A fitted model's guesses for materials that may not exist

When CuMg(SO4)2 (space group C2/m) is calculated with ML-r²SCAN, the spacing between the uppermost valence band and the next one of like spin is 0.330 eV.
When S15H14FNSe4 (space group #7) is calculated with ML-r2SCAN+rVV10 shifted to the HSE06 gap, the lowest photon energy with direct absorption coefficient α_dir ≥ 10 μm⁻¹ is 3.49 eV.
We ran ML-r2SCAN with HSE06 band edges on a S dopant on a Cl site in PbFCl-type neodymium oxychloride (remark: further charges may be stable; 4f levels left out) and found that its (0/1-) thermodynamic transition level below the conduction band edge is 4.01 eV.
When Co2ZnGeO6 (space group #146) (temperature: 300 K) is calculated with ML-r2SCAN+U, the κ_lat (grain size 100 nm) is 8.3 W/m·K.
We ran ML-r2SCAN + SOC on AlCdNa2F7 (space group #74) and found that its valence-band spin splitting Δv is 0.00 meV.
When Fm-3m AgCl(100) on P21/m HfTe3(001) is calculated with ML-r2SCAN+rVV10, the minimum interfacial distance is 3.04 angstrom.
When C11H10CdBr2O5 (space group #2) is calculated with ML-r2SCAN+rVV10 shifted to the HSE06 gap, the birefringence at 589 nm is 0.36.
We ran ML-r²SCAN on gallium tantalate (space group #13) and found that its elastic stiffness C13 is 168 GPa.